Surrogate-model predictions

Q: What does ML-r2SCAN give for La(Ga) diffusing via V(Ga), q = -3 in zinc-blende GaP?
A: The activation energy for migration is 2.5 eV.

Q: What does ML-predicted r2SCAN give for O(Ti) diffusing via V(Ti) in hcp Ti?
A: The migration barrier is 1.23 eV.

Task: estimate the surrogate r2SCAN result for the +2 state of diffusing Fe interstitials in zircon, ZrSiO4.
Answer: diffusion barrier 0.42 eV

Q: What does surrogate HSE06 give for N migration by the interstitial mechanism in GeO2 [P42/mnm] (rutile, charge +2)?
A: The migration barrier is 1.32 eV.

Q: What does estimated r2SCAN give for Cu(i), q = -1 in HfZrO4 (ordered ferroelectric)?
A: The migration barrier is 1.19 eV.

Q: What does surrogate r2SCAN give for the interstitial Lu atom in the +3 charge state in monoclinic ZrO2?
A: The migration barrier is 2.14 eV.

Task: estimate the estimated HSE06 result for substitutional Mg on the C sublattice diffusing with a C vacancy [-3] in SiC [P63mc] (4H).
Answer: migration barrier 3.99 eV

Task: estimate the ML-predicted r2SCAN result for mobile interstitial Si, q = +4 in Cu2O [Pn-3m] (cuprite).
Answer: migration barrier 1.08 eV

Task: estimate the estimated r2SCAN result for interstitial Ge atoms, q = +2 in HfSiO4 [I41/amd] (zircon-type).
Answer: migration barrier 0.78 eV

Q: What does ML-predicted r2SCAN give for mobile interstitial Na in the +1 charge state in Y2O3 (bixbyite)?
A: The migration barrier is 1.35 eV.

Q: What does ML-estimated HSE06 give for the +2 state of Pt_i in CaF2 [Fm-3m] (fluorite-type)?
A: The migration energy is 2.2 eV.

Task: estimate the ML-predicted r2SCAN result for the interstitial Mn atom carrying total charge +1 in zinc-blende InP.
Answer: energy barrier for diffusion (excluding formation) 0.66 eV

Q: What does ML-r2SCAN give for the interstitial C atom in charge state +2 in SiGe (ordered zinc-blende)?
A: The rate-limiting migration barrier is 0.8 eV.

Task: estimate the surrogate HSE06 result for Ti(i) carrying total charge +2 in zinc-blende ZnSe.
Answer: migration barrier 1.1 eV

Q: What does ML-estimated r2SCAN give for the -4 state of Cd on B moving with a neighbouring V_B in BN [F-43m] (zinc-blende)?
A: The migration barrier is 3.33 eV.

Task: estimate the surrogate r2SCAN result for the interstitial I atom carrying total charge +1 in Si [Fd-3m] (diamond-cubic).
Answer: migration barrier 1.72 eV

Task: estimate the ML-estimated r2SCAN result for Cr in interstitial configuration [0] in BAs [F-43m] (zinc-blende).
Answer: migration energy 2.21 eV

Task: estimate the surrogate r2SCAN result for W migration by the interstitial mechanism in SnO [P4/nmm] (tetragonal, charge +2).
Answer: long-range migration barrier 1.2 eV

Q: What does surrogate HSE06 give for vacancy-assisted F on Te sites (with V_Te) carrying total charge +1 in ZnTe (zinc-blende)?
A: The activation energy for migration is 2.04 eV.

Task: estimate the ML-estimated r2SCAN result for the +5 state of Nb on interstitial sites in GaAs [F-43m] (zinc-blende).
Answer: migration barrier 2.45 eV

Q: What does estimated HSE06 give for P migration by the interstitial mechanism in MoS2 [P63/mmc] (bulk 2H, charge +5)?
A: The migration energy is 1.76 eV.

Q: What does ML-estimated r2SCAN give for the interstitial W atom with charge +3 in Si2N2O (orthorhombic)?
A: The hopping barrier for long-range diffusion is 1.13 eV.

Q: What does ML-predicted r2SCAN give for C interstitial, q = 0 in wurtzite AlN?
A: The migration energy is 1.83 eV.

Q: What does ML-r2SCAN give for N_i carrying total charge -1 in YF3 (orthorhombic)?
A: The kinetic barrier to long-range diffusion is 0.83 eV.

Q: What does ML-predicted r2SCAN give for diffusing Pd interstitials, q = 0 in Ga2O3 [C2/m] (β-phase)?
A: The energy barrier for diffusion (excluding formation) is 0.31 eV.

Task: estimate the surrogate DFT-HSE06 result for interstitial vanadium diffusion in SiO2 [P3221, no. 154] (α-quartz, singly positive).
Answer: migration barrier 0.82 eV

Q: What does estimated r2SCAN give for Na on the C site paired with a C vacancy in TaC (rock-salt)?
A: The diffusion barrier is 4.22 eV.

Q: What does ML-predicted r2SCAN give for Pd interstitial in charge state 0 in rhombohedral LiTaO3?
A: The migration barrier is 0.64 eV.

Q: What does ML-r2SCAN give for Au on interstitial sites [-1] in wurtzite GaN?
A: The migration barrier is 0.86 eV.

Q: What does ML-predicted r2SCAN give for Mn atom at an interstitial site carrying total charge +1 in Ge [Fd-3m] (diamond-cubic)?
A: The migration barrier is 0.34 eV.

Q: What does ML-r2SCAN give for Si(i) in the -2 charge state in GaSb (zinc-blende)?
A: The hopping barrier for long-range diffusion is 0.82 eV.

Q: What does ML-estimated HSE06 give for the -1 state of As-site Cl with an adjacent As vacancy in zinc-blende AlAs?
A: The migration barrier is 2.73 eV.